Surrogate-model predictions

{"compound": "h-BN", "space_group": "P63/mmc", "system": "Y_B-Fe_i complex", "method": "ML-estimated HSE06", "binding energy of the +2 complex [eV]": 1.02}
{"compound": "zinc-blende CdTe", "system": "F on the Te sublattice as a nearest neighbour of Ga at a site normally held by Cd", "method": "ML-predicted HSE06", "binding energy when E_F lies at the conduction band's bottom [eV]": 0.63}
{"compound": "hafnon (HfSiO4)", "system": "Ag_Si substitution next to Be substituting for Hf", "method": "ML-estimated HSE06", "pair binding energy for a Fermi level at the valence band's top [eV]": 1.12}
{"compound": "zinc-blende GaAs", "space_group": "F-43m", "system": "Y_Ga-As_i complex", "method": "estimated HSE06", "Fermi-level-dependent binding energy at the valence band's top [eV]": 0.26}
{"compound": "CaF2", "space_group": "Fm-3m", "system": "I on F's site next to interstitial Co", "method": "estimated HSE06", "remark": "shallow levels aren't counted", "+5/+4 ionization level above the VBM [eV]": 0.83}
{"compound": "anatase TiO2", "space_group": "I41/amd", "system": "complex of an Al atom occupying a Ti site and a P atom occupying an O site", "method": "ML-estimated HSE06", "pair binding energy for a Fermi level at the host's own trapped hole's level [eV]": 1.36}
{"compound": "diamond", "system": "O at a site normally held by C immediately neighbouring an interstitial Na atom", "method": "ML-HSE06", "remark": "shallow levels aren't counted", "location of ε(+1/0) above the valence band edge [eV]": 2.29}
{"compound": "c-In2O3", "system": "Ta occupying one In site next to the Ba_In substitutional defect", "method": "estimated HSE06", "remark": "shallow levels aren't counted", "+2/+1 thermodynamic level (from VBM) [eV]": 0.23}